Estimates, from a fitted model

# ML-estimated atomic volume [Å³]; ML-estimated thermal conductivity λ [W/(cm K)]
K2Ca2Ge2O7, 15.63 0.0225
SrMo2P3O12, 13.16 0.0390
BaSnAu, 30.4 0.0436
Sr3MgTa2O9, 12.82 0.0298
WSe1.43S0.57, 19.59 0.274
V2H7N3O6F6, 10.42 0.0136
Li2EuCO3F3, 10.58 0.0287
Co4AgClO4, 12.93 0.0291